Estimated by a model fitted to DFT

When As in place of one O atom paired with Ta replacing a Hf atom in polar orthorhombic HfO2 is calculated with ML-predicted HSE06, the energy released by the reaction As_O(+7) + Ta_Hf(+1) → As_O–Ta_Hf(+8) is -0.88 eV.